compound  functional  remark  W_adh (upper limit 2 × metal surface energy) [J/m²]
Mg (0001) on top of B-terminated MgB2 (10−14) (aluminium diboride type)  ML-r2SCAN+rVV10  this method failed a lab check  1.29
Cd (0001) on top of TiSi-terminated Ti5Si3 (10−11) (Mn5Si3 type)  ML-r2SCAN+rVV10  this method failed a lab check  0.92
Mg (0001) on top of Ta-terminated TaN (0001) (ε-TaN structure)  ML-r2SCAN+rVV10  this method failed a lab check  1.32
Cd(0001) on MgSiN2(100) (β-NaFeO2 structure)  ML-r2SCAN+rVV10  this method failed a lab check  0.95
Pt(111) on Mo2N(100) (anti-anatase structure)  ML-r2SCAN+rVV10  this method failed a lab check  4.17
Sn(100) on BaWO4(101) (scheelite structure)  ML-r2SCAN+rVV10  this method failed a lab check  0.356
Al3Sc (111) on top of C-terminated W2C (110) (ζ-Fe2N type)  ML-r2SCAN+rVV10  this method failed a lab check  2.71
Fe(110) on ZnF2(110) (rutile structure)  ML-r2SCAN+rVV10  this method failed a lab check  1.04